B impurity in Ti at T = 400 K | ML-r2SCAN | free energy of segregation to grain boundaries: -0.46 eV